Estimated by a model fitted to DFT

- monoclinic zirconia, Mn_i-O_i pair: surrogate HSE complex binding energy (> 0 is attractive) for Mn_i^{0} + O_i^{2-} → (Mn_i–O_i)^{2-} 0.27 eV
- diamond cubic silicon, Na_Si-K_i pair: surrogate HSE complex binding energy (> 0 is attractive) for Fermi energy at the valence band edge 0.32 eV
- HZO (HfZrO4) (Pc), Sc_Hf-Co_i pair, ordered alloy: surrogate HSE complex binding energy (> 0 is attractive) for Sc_Hf^{-} + Co_i^{-} → (Sc_Hf–Co_i)^{2-} 0.1 eV
- diamond (carbon), S_C-K_i pair: estimated HSE complex binding energy (> 0 is attractive) for neutral pair from neutral constituents 2.55 eV
- beta-gallium oxide, Re_Ga-Si_Ga pair: surrogate HSE complex binding energy (> 0 is attractive) for neutral pair from neutral constituents 0 eV
- bixbyite indium oxide (Ia-3), Ag_In-Na_In pair: estimated HSE complex binding energy (> 0 is attractive) for Ag_In^{-} + Na_In^{2-} → (Ag_In–Na_In)^{3-} -0.35 eV
- 4H-SiC (P63mc), In on Si's site next to Mg on Si's site: surrogate HSE complex binding energy (> 0 is attractive) for In_Si^{-} + Mg_Si^{2-} → (In_Si–Mg_Si)^{3-} -0.96 eV
- zinc-blende GeSi (F-43m), As_Si-S_Si pair, ordered alloy: ML-predicted HSE complex binding energy (> 0 is attractive) for neutral pair from neutral constituents 0.31 eV